Estimates, from a fitted model

# ML-estimated highest phonon frequency [cm⁻¹]; ML-estimated Debye characteristic temperature [kelvin]; ML-estimated formation enthalpy [eV/atom]
BaP0.96B0.04: 510 212 -1.16
Fe3As2H24S8N12: 2600 299 -0.19
BiNO3: 1300 209 -0.63
K2PdV4O12: 990 318 -2.23
PrHg2: 130 171 -0.56
LiYS2: 330 353 -2.12
BaNbS3: 400 234 -1.75
RbAuMo2O8: 950 224 -1.65
RuSbO4: 790 536 -1.36
SrSnF4: 460 258 -3.23
Tb2CuO4: 570 388 -3.01
Fe8.75Ni0.25Pt: 320 380 -0.05
Pr5SbP2O15: 1000 416 -3.28
Na2CuC2: 1800 305 0.14
Fe2Sr3WO9: 800 429 -2.62
NiP2O4: 1100 440 -1.89